Output of a DFT surrogate (not simulated directly).

When (SnO2)0.466(In2O3)0.178(ZnO)0.307(Ga2O3)0.049 glass is calculated with ML-r²SCAN+rVV10 (remark: a learned potential made the glass), the density is 6.43 g/cm³.

We ran ML-r²SCAN+rVV10 on Al0.76Hf0.1B0.08Ba0.06O1.07N0.3 glass (remark: a learned potential made the glass) and found that its density is 4.07 g/cm³.